Estimates, from a fitted model

# ML-estimated atomic volume [Å³]; ML-estimated bulk modulus K [gigapascals]; ML-estimated Debye temperature [K]; ML-estimated formation enthalpy [eV per atom]
ScH<sub>3</sub>Si<sub>3</sub>O<sub>6</sub> = 13.05 33 434 -2.3
La<sub>3</sub>SiCl<sub>3</sub> = 29.2 46 242 -1.9
Ge<sub>0.9</sub>Sn<sub>0.1</sub>Bi<sub>2</sub>Te<sub>4</sub> = 31.2 35 155 -0.22
CaH4C6S2O7 = 12.19 20 301 -0.9
KP<sub>3</sub>O<sub>8</sub> = 13.59 30 381 -2.4
RbBOF2 = 15.58 22 256 -3.0
LiInGe<sub>2</sub>O<sub>6</sub> = 11.93 100 458 -2.0
Mg2ZnGe = 19.34 57 385 -0.26
Sn<sub>0.6</sub>Zr<sub>0.4</sub>O<sub>2</sub> = 11.95 200 575 -2.7
Ge<sub>2</sub>In<sub>3</sub>PdYb<sub>3</sub> = 22.1 73 203 -0.73
BaTb$_{2}$CuO$_{5}$ = 13.87 130 389 -3.1
CuCa<sub>2</sub>F<sub>6</sub> = 13.05 79 465 -3.4
OsGd<sub>2</sub>CuO<sub>6</sub> = 12.10 160 351 -2.4
SnSe<sub>16</sub>Br<sub>4</sub> = 30.1 14 140 -0.14
MoH12PdFe4O4 = 8.09 73 430 -0.57
TiH<sub>10</sub>Cl<sub>4</sub>O<sub>5</sub> = 12.43 14 270 -1.2
TbAl3Au = 19.16 100 353 -0.66
Rb2HgSn3S8 = 28.0 22 176 -0.74
CuHoP<sub>2</sub> = 16.81 110 318 -1.0
CrV<sub>4</sub>Si<sub>3</sub> = 12.95 190 609 -0.53
C<sub>12</sub>H<sub>20</sub>Cl<sub>8</sub>F<sub>2</sub>Ni<sub>3</sub>S<sub>2</sub> (space group P-1, No. 2) = 13.07 11 229 -0.35
Zn<sub>0.986</sub>O<sub>0.453</sub>Te<sub>0.302</sub>Sb<sub>0.259</sub> (space group F-43m, No. 216) = 18.93 71 233 -0.9
Pr2S2O7 = 13.48 90 383 -2.7
In<sub>3</sub>Sr<sub>5</sub>BrO<sub>9</sub> = 15.96 100 350 -2.6